# Machine-learning estimates for known or invented materials (not first-principles results)

Crystal & Symmetry & Case & Functional & Remark & Result \\
\hline
In₀.₆₈₇₅Al₀.₃₁₂₅As₀.₅₆₂₅P₀.₄₃₇₅/Al₀.₉₃₇₅Ga₀.₀₆₂₅Sb heterojunction on a (001) GaP₀.₃₁₂₅Sb₀.₆₈₇₅ substrate & - & - & ML-HSE06 + spin-orbit coupling & this method failed a lab check & VBO (first layer − the second layer) -0.79 eV \\
Ca₄Y₃ScGa₄Ge₄Te₈ & P4mm & - & ML-HSE & - & predicted Eg 0.00 eV \\
CaRuGe₃ & I4mm & - & ML-r²SCAN & - & predicted Eg 0.00 eV \\
Tl₂Ta₄O₁₁(010) slab & C222₁ & from the bulk band edges & ML-r²SCAN & - & IP 6.47 eV \\
AgCu₂Al₃O₆ & C2/m & - & ML-r²SCAN & - & incompressibility 180 GPa \\
Li₂BaPt(314̄2) slab & R3m & - & ML-r²SCAN & - & surface energy 0.51 J m⁻² \\
K3Ta3OS2F12 & P4/n & - & ML-r²SCANh & without LO-TO splitting & top zone-centre optical mode 903 1/cm \\
Fe₄In₂O₉ & P3̄c1 & - & ML-HSE & - & predicted Eg 3.39 eV \\